Approximate values: calculated results with some random noise added.

As for the La3Sc–a-ZrO2 interface (remark: a learned potential made the glass), the W_sep (unrelaxed) with approximate r²SCAN comes out at about 5.03 J/m^2.
We consider Pd diffusing interstitially in Al5Y3O12 (Ia-3d, garnet, +2 charge state), for which the approximate r²SCAN energy barrier for three-dimensional migration is about 1.29 eV.
The table lists the approximate HSE Eb for (In_{Ge}–S_{Ge})^{-1} formed from In_{Ge}^{-1} + S_{Ge}^{0} (energy released on pairing) for a substitutional In impurity paired with a substitutional S impurity in diamond-cubic Ge (Fd-3m) (remark: a level of In_Ge–S_Ge(-1) may be missing) as 1.1 eV.
System: a C-on-Al substitution paired with a N-on-O substitution in alpha-Al2O3 (remark: C_Al–N_O(+4) has rearranged away from the named sites); functional: approximate HSE; E(+4/0) - E_VBM: about 1.2 eV.
Within approximate r²SCAN+rVV10 with HSE06 band edges, the conduction-band offset (SnS minus WSTe) for SnS on WSTe comes to about 0.25 eV.
The approximate HSE data give the Eb for neutral defects (energy released on pairing) for a Ga-on-Hf substitution paired with a Sc-on-Hf substitution in ZrHfO4 (Pc, ordered mixed crystal) (remark: the host may rearrange around Ga_Hf–Sc_Hf(0)) as about 0.98 eV.
